Estimates, from a fitted model

For each compound: ML-estimated lattice constant c [Å]; ML-estimated bulk modulus [GPa]; ML-estimated formation enthalpy [eV/atom]; ML-estimated point of fusion [K]
SbP2H4O3 (P3221, #154) is 9.22 13.3 -0.96 450
Fe4.7Cr0.3Si3 (I4/mcm, #140) is 7.86 189 -0.32 1500
CoMoSeO6 (P-421m, #113) is 10.12 57 -1.44 970
Tb6MgGe1.85Sn0.15Se14 (P63, #173) is 6.15 59 -1.59 1400
Ba2LaFe3O8 (P4/mmm, #123) is 11.37 132 -2.58 1800
Ca2CrFePO3 (P4/nmm, #129) is 12.24 106 -2.29 1900
Cs2CuBr4H4O2 (P42/mnm, #136) is 8.50 14.6 -1.22 570
Zn0.76GeTl2Fe0.24Se4 (I-42m) is 7.19 29.2 -0.46 890
Ce3Co2C6 (P63/m, #176) is 6.92 133 -0.38 1800
In13Sn5 (P-3m1) is 7.29 40.8 -0.04 400
Mn2Pr4Sb5 (P-3m1, #164) is 10.59 57 -1.04 1600
Sm3Au4Si12 (P63/mmc, #194) is 12.69 113 -0.41 1400
Tl6SeCl4 (P4/mnc, #128) is 8.47 20.6 -0.87 690
Rb0.3Cs1.7PdC2 (P-3m1, #164) is 5.50 28.6 -0.07 1000
GdMnMg (P-62m) is 5.10 47.0 -0.11 1100
Sr4Mn3NbO12 (R-3m, #166) is 17.47 147 -2.78 1900